Neural-network predictions for real and hypothetical materials.

Q: What does ML-r2SCAN+rVV10 give for amorphous Te48Hf27Ge25 oxide (remark: a learned potential made the glass)?
A: The density is 5.96 g/cm³.

Q: What does an ML model of the study of adsorption in HSE06+D4 (starting from r2SCAN+rVV10's structures) give for GaAlTeO6(100) [P4_2nm, No. 102]?
A: The ΔE_ads of H (HSE06-D4) is -1.66 eV.

Q: What does ML-DFT-r2SCAN give for Na4O(SeO4) [I-4, No. 82]?
A: The high-frequency dielectric constant ε∞ (r2SCAN) is 2.44.

Task: estimate the ML-r2SCAN+rVV10 result for amorphous Ti–Al–O (27 at.% Ti, 7.6 at.% Al and 65.4 at.% O) (remark: a learned potential made the glass).
Answer: energy of formation -3.28 eV per atom

Q: What does ML-r2SCAN with HSE06's shift give for amorphous Si–Sr–O–N (35.2 at.% Si, 3.9 at.% Sr, 34.1 at.% O and 26.8 at.% N) (remark: a learned potential made the glass; this method failed a lab check)?
A: The predicted Tauc band gap is 5.15 eV.

Task: estimate the ML-DFT-r2SCAN result for Li2Sn2S3 [C2/c, No. 15].
Answer: bulk elastic modulus 24.7 GPa

Q: What does ML-r2SCAN+rVV10 give for MoC(10-11) on a RbLuO2(0001) substrate (remark: this method failed a lab check)?
A: The interface separation energy is 0.44 J/m^2.

Q: What does ML-DFT-r2SCAN give for Ti6ReSi3N13 [Pm-3m, No. 221]?
A: The room-temperature resistivity is 57 micro-ohm cm.